Machine-learning estimates, not calculations

Within ML-r²SCAN+rVV10, Mo5Si3(101) [I4/mcm]/InTaO4(010) [P2/c] (remark: this method failed a lab check: work of separation) is found to have an ideal work of separation of 2.29 J/m².

Within ML-r²SCAN+rVV10, ZnSnP2(110) [I-42d]/Cs2PtCl6(110) [Fm-3m] is found to have an ideal work of separation of 0.27 J/m².

Within ML-r²SCAN+rVV10, Fm-3m LiCl(100) on Pm-3m K3AuO(110) is found to have an ideal work of separation of 0.25 J/m².

Tl(0001) on TiSi2(001) (C49 structure) was studied in ML-r²SCAN+rVV10 (remark: this method has passed no lab check, and failed one on pairs that react), where its ideal work of separation equals 1.16 J/m².

Re(0001) on Al-ended Ta2AlC(0001) (211 MAX structure) was studied in ML-r²SCAN+rVV10 (remark: this method has passed no lab check, and failed one on pairs that react), where its ideal work of separation equals 4.29 J/m².

Within ML-r²SCAN+rVV10, Ti3O(0001) [P-31c]/FeNi3(111) [Pm-3m] is found to have an ideal work of separation of 5.43 J/m².

ZrTe(10-10) [P-6m2]/TbMg(100) [Pm-3m] was studied in ML-r²SCAN+rVV10, where its ideal work of separation equals 2.11 J/m².

Within ML-r²SCAN+rVV10, TiGe2(111) [Fddd]/Ca2Si(001) [Pnma] (remark: this method failed a lab check: work of separation) is found to have an ideal work of separation of 1.58 J/m².